{"compound": "tetragonal La5PSe4", "space_group": "I4/mmm, tetragonal", "method": "ML-r2SCAN+rVV10", "ΔEf [eV per atom]": -2.21}
{"compound": "Rh2PtAl3", "space_group": "P63/mmc", "method": "ML-r2SCAN meta-GGA", "predicted energy band gap [eV]": 0.00}
{"compound": "tetragonal Cs2ReBr5Cl", "space_group": "I4mm, tetragonal", "method": "ML-r2SCAN+rVV10", "electron effective mass m* [m₀]": 3.0}
{"compound": "hexagonal Ca3V2O3S4", "space_group": "P6_3, hexagonal", "system": "v_{V} migration, ion charge: 2, path: the easiest", "method": "ML-r2SCAN on a learned potential's paths", "Em [eV]": 1.30}